Estimated by a model fitted to DFT

formula; space group; case; functional; result
cubic BN; -; Al_B substitution paired with Ba on the B site; ML-estimated HSE06; energy lowering upon pairing, Al_B(0) + Ba_B(0) → Al_B–Ba_B(0) 0.31 eV
quartz-type GeO2; -; oxygen atom at an interstitial site beside tungsten at a germanium site; estimated HSE06; neutral binding energy 2.93 eV
β-Ga2O3; -; Ca on Ga's site next to Mo on Ga's site; surrogate HSE06; neutral complex dissociation energy 2.9 eV
monoclinic ZrO2; -; 1NN complex of Ta substituting for Zr with P substituting for Zr; ML-predicted HSE06; pair binding energy at total charge +3 -0.03 eV
Y2O3; Ia-3; cadmium migration by the vacancy mechanism, bixbyite, on Y's site, paired with a vacancy of Y, charge -4; surrogate HSE06; energy barrier for diffusion (excluding formation) 2.44 eV
4H-SiC; P63mc; P_C-Na_i pair; surrogate HSE06; complex binding energy for total charge 0 0.05 eV
α-Al2O3; -; one Hf atom in place of a host Al atom adjacent to Na on the Al sublattice; estimated HSE06; complex binding energy for total charge -1 1.26 eV
rutile SnO2; P42/mnm; first-neighbour pair formed by an extra Ni atom between lattice sites and Nb substituting for Sn; estimated HSE06; defect-pair binding energy for Nb_Sn(+1) + Ni_i(+2) → Nb_Sn–Ni_i(+3) -0.62 eV